# Estimates from a network trained on simulations for possibly hypothetical materials (not first-principles results)

Rh₃PdZn₁₆Mg₄La₂ (R3̄m); ML-r²SCAN; plasma energy ħω_p: 3.21 eV
Ta (110) on BaO-ended BaSnO₃ (001) (cubic perovskite structure); ML-r2SCAN+rVV10 with HSE06 band edges; Schottky barrier to the conduction band: -0.74 eV
CsAu3Zn2 (Pnma), (111) surface; ML-r²SCAN; specific surface energy: 0.55 J m-2
Sc₃Pt/a-HfSiO₄; ML-r²SCAN (remark: a learned potential made the glass); unrelaxed W_ad: 3.04 J m-2
Fe₂Ge₂O₇ (Fd3̄m), O monovacancy, in the growth regime where the defect forms most readily; ML-r2SCAN with HSE06 band edges (remark: further charges may be stable); defect formation energy at mid-gap: 0.13 eV
amorphous Fe46B40Al8Ca6 oxide; ML-r²SCAN (remark: a learned potential made the glass); static dielectric constant ε_0: 9.0
CoCr₄Ho₃LaBaS₁₄ (P1̄); ML-r2SCAN and HSE06; low-frequency dielectric constant: 18.1
Ti₅PSb₃ (P6₃/mcm); ML-r²SCAN; E_f: -0.76 eV per atom